Predictions of a model fitted to DFT for known or invented materials:

Formula; Functional; Remark; Conduction band lineup (second layer measured from the first layer) [eV]
junction between PbHf0.25Ti0.75O3 and BiInO3, pseudomorphic on NaSbO3(001); an ML model of a dielectric-dependent hybrid+SOC; this method failed a lab check; 1.0
KNbO3/PbSnO3 on SrTiO3(001); an ML model of a dielectric-dependent hybrid+SOC; this method failed a lab check; 0.8
LaInO3/La0.5Y0.5InO3 on Ca0.5Pb0.5Zr0.75Ti0.25O3(001); an ML model of a dielectric-dependent hybrid+SOC; this method failed a lab check; -0.2
PbZr0.75Ti0.25O3/BaZr0.5Ge0.5O3 on SrZrO3(001); an ML model of a dielectric-dependent hybrid+SOC; this method failed a lab check; 1.6